Surrogate-model predictions for possibly hypothetical materials.

Crystal	Method	Remark	n-SBH [eV]
monolayer BiOBr on Td-MoTe2	ML-r²SCAN+rVV10 with HSE06 band edges	this method failed a lab check	-0.11
monolayer α-In2Se3 (tetrahedral In down) on Mo(111)	ML-r²SCAN+rVV10 with HSE06 band edges	this method failed a lab check	0.39
monolayer GaTe on WSi2(110)	ML-r²SCAN+rVV10 with HSE06 band edges	this method failed a lab check	0.52
monolayer Bi2Te3 in contact with Mg(10-10)	ML-r²SCAN+rVV10 with HSE06 band edges	this method failed a lab check	-0.89
monolayer SnS in contact with Rh(100)	ML-r²SCAN+rVV10 with HSE06 band edges	this method failed a lab check	0.62
monolayer ZrS2 in contact with VN(100)	ML-r²SCAN+rVV10 with HSE06 band edges	this method failed a lab check	0.31
monolayer MoSi2N4 on Cd(0001)	ML-r²SCAN+rVV10 with HSE06 band edges	this method failed a lab check	0.08
monolayer MoSSe (S side down) in contact with Tl(0001)	ML-r²SCAN+rVV10 with HSE06 band edges	this method failed a lab check	0.17
monolayer MoSe2 in contact with TiS2	ML-r²SCAN+rVV10 with HSE06 band edges	this method failed a lab check	1.73
monolayer MoSi2N4 in contact with Ti2CCl2	ML-r²SCAN+rVV10 with HSE06 band edges	this method failed a lab check	1.36
monolayer MoS2 in contact with PdBi2	ML-r²SCAN+rVV10 with HSE06 band edges	this method failed a lab check	0.24
monolayer MoSe2 on Rh(100)	ML-r²SCAN+rVV10 with HSE06 band edges	this method failed a lab check	0.90
monolayer GaS on graphite	ML-r²SCAN+rVV10 with HSE06 band edges	this method failed a lab check	0.99
monolayer BiOBr in contact with TiTe2	ML-r²SCAN+rVV10 with HSE06 band edges	this method failed a lab check	0.13
monolayer α-In2Se3 (octahedral In down) in contact with NiSi2(111)	ML-r²SCAN+rVV10 with HSE06 band edges	this method failed a lab check	-0.44
monolayer TiS3 in contact with Td-MoTe2	ML-r²SCAN+rVV10 with HSE06 band edges	this method failed a lab check	0.35